Compound & Symmetry & Theory & Result \\
\hline
CuZn(110)/rock salt-type LiCl(110) & - & ML-r2SCAN+rVV10 with HSE06 band edges & E_c − E_F at the interface 4.11 eV \\
thorium molybdenum selenide (ThMo6Se8) & R-3 & ML-r2SCANh & static relative permittivity 23.7 \\